Machine-learning estimates, not calculations

## ZnSe2 (110)/TiO2 (110) [P42/mnm] interface
surrogate r2SCAN+rVV10 results
work of separation: 0.89 J/m²